Estimates, from a fitted model

# ML-estimated energy of formation [eV/atom]; ML-estimated Debye temperature [K]
HSb6 = 0.05 174
ErFeCO5 = -2.38 450
Ir13Ge4 = -0.17 276
Sr2TmNbO6 = -3.44 448
barium pyrosulfate = -2.08 259
Li9Ge3Mo2O4F25 = -2.80 389
Ba(BO3)2 = -2.21 349
Hf9GaN13 = -1.70 439
palladium aluminate = -2.64 651
cesium aluminum hydride = -0.31 189
YB = -0.55 434
EuVMoO7 = -2.58 332
Cl8O = -0.21 143
YGa3 = -0.59 278
La2Sm = -0.04 151
hafnium phosphide = -1.44 347
Yb2(SeO3)3 = -2.00 255
NaGaReO4 = -1.92 391
Ca(GaH4)2 = -0.13 320
monoclinic tin ditelluride (C2/m) = -0.21 147
tetragonal SrYBCuO5 (P4bm) = -2.81 458
Li3CoF6 = -2.78 484
Na3Re3GeO14 = -1.84 263
Nd5Mg24 = -0.09 307
Cs2Zr6O13 = -3.54 427
Eu2Si5Ir3 = -0.91 292
LuKCs2Li3Cl9 = -2.33 197
TbCoPO = -2.12 382
Cs2KSbCl6 = -1.76 156
Cs2PdF4 = -2.43 168
Li2Cu2O3 = -1.42 435
Ge13Fe4 = -0.04 371